# Surrogate-model predictions for known or invented materials

We ran ML-DFT (r2SCAN) on monoclinic WHS (space group C2/c) and found that its calculated density is 8.9 g/cm^3.
When rhombohedral Li$_2$ZnOsO$_6$ (space group R3) is calculated with ML-hybrid DFT (HSE06), the estimated E$_g$^SOC is 2.0 eV.
When amorphous Sc42Ga34Hf19Ti5 oxide is calculated with ML-r²SCAN+rVV10 (remark: a learned potential made the glass), the mean bond length ⟨d⟩ is 2.04 angstrom.
We ran ML-r²SCAN+U+rVV10 shifted to the HSE06 gap on monoclinic CuPdS$_4$O$_{12}$ (space group C2/c) and found that its refractive index n (λ → ∞) is 1.7.